Machine-learning estimates, not calculations

C2/m Hf2Te(001) on P63/mmc LiO(10-12) | surrogate r²SCAN+rVV10 (remark: this method failed a lab check: work of separation) | work of separation W$_{sep}$: 3.3 J/m2